Estimated by a model fitted to DFT

estimated HSE run on w-AlN, As-Li pair (As_N–Liᵢ) (remark: shallow levels aren't counted) finished: transition level above valence band (+4/+3) = 0.08 eV
surrogate HSE run on periclase (MgO), S-Y pair (S_O–Y_Mg) (remark: shallow levels aren't counted) finished: transition level above valence band (0/-1) = 6.42 eV
ML-HSE run on hexagonal La2O3 (P-3m1), B on La's site next to interstitial F (remark: shallow levels aren't counted) finished: transition level above valence band (0/-1) = 1.15 eV
ML-HSE run on 4H-SiC, Ba-Sn pair (Ba_C–Sn_Si) (remark: shallow levels aren't counted) finished: transition level above valence band (-1/-2) = 2.51 eV
ML-HSE run on wurtzite BeO, C-C pair (C_Be–C_O) (remark: shallow levels aren't counted) finished: transition level above valence band (0/-2) = 6.78 eV
ML-HSE run on 2H-MoS₂, As-C pair (As_Mo–C_S) (remark: shallow levels aren't counted) finished: transition level above valence band (0/-1) = 0.39 eV
ML-predicted HSE run on InGaZnO4 (P2/m), Sb on Zn's site next to a vacancy of In, an ordered alloy (remark: shallow levels aren't counted) finished: transition level above valence band (0/-2) = 2.98 eV
ML-HSE run on rutile SnO₂ (P4₂/mnm), substitutional C on the O site next to vanadium at an interstitial site (remark: shallow levels aren't counted) finished: transition level above valence band (+8/+7) = 0.56 eV
surrogate HSE run on monoclinic HfO₂ (P2₁/c), C-Fe pair (C_O–Fe_Hf) (remark: shallow levels aren't counted) finished: transition level above valence band (-3/-4) = 4.39 eV
ML-HSE run on diamond cubic Si (Fd3̄m), Li-H pair (Li_Si–Hᵢ) (remark: shallow levels aren't counted) finished: transition level above valence band (+1/0) = 0.03 eV
ML-estimated HSE run on zinc-blende GaAs (F-43m), Se on As's site next to Zr on Ga's site (remark: shallow levels aren't counted) finished: transition level above valence band (+2/0) = 1.1 eV
ML-HSE run on CaF₂ (Fm3̄m), N-Ta pair (N_F–Ta_Ca) (remark: shallow levels aren't counted) finished: transition level above valence band (-2/-3) = 9.35 eV
surrogate HSE run on B4 ZnO, vacancy-N pair (V_Zn–Nᵢ) (remark: shallow levels aren't counted) finished: transition level above valence band (0/-1) = 1.65 eV
ML-HSE run on zircon-type HfSiO₄, Al-B pair (Al_Si–B_Si) (remark: shallow levels aren't counted) finished: transition level above valence band (0/-1) = 1.42 eV
ML-HSE run on BN (F-43m), Ti on B's site next to a vacancy of B (remark: shallow levels aren't counted) finished: transition level above valence band (+1/0) = 0.82 eV
estimated HSE run on diamond (C), vacancy-Na pair (V_C–Naᵢ) (remark: shallow levels aren't counted) finished: transition level above valence band (+1/0) = 0.82 eV
ML-estimated HSE run on cubic Y2O3 (Ia-3), Li on Y's site next to Nb on Y's site (remark: shallow levels aren't counted) finished: transition level above valence band (+1/0) = 0.86 eV
ML-estimated HSE run on Si2N2O (Cmc21), Cd on Si's site next to F on O's site (remark: shallow levels aren't counted) finished: transition level above valence band (0/-1) = 1.37 eV
ML-HSE run on wurtzite GaN, Mo-Na pair (Mo_Ga–Naᵢ) (remark: shallow levels aren't counted) finished: transition level above valence band (+2/+1) = 1.98 eV
surrogate HSE run on beta-Ga₂O₃ (C2/m), C-vacancy pair (C_O–V_Ga) (remark: shallow levels aren't counted) finished: transition level above valence band (+5/+4) = 1.5 eV
ML-HSE run on α-Al₂O₃, Ge-Li pair (Ge_Al–Li_Al) (remark: shallow levels aren't counted) finished: transition level above valence band (+2/+1) = 0.39 eV
ML-HSE run on alpha-quartz SiO₂, Hf-S pair (Hf_Si–S_O) (remark: shallow levels aren't counted) finished: transition level above valence band (+3/+2) = 0.47 eV
ML-predicted HSE run on ZrHfO₄ (Pc), In-Li pair (In_Zr–Li_Hf), alloy with ordered site occupancy (remark: shallow levels aren't counted) finished: transition level above valence band (+1/0) = 0.58 eV
estimated HSE run on Ge-I, As-C pair (As_Ge–Cᵢ) (remark: shallow levels aren't counted) finished: transition level above valence band (0/-1) = 0.61 eV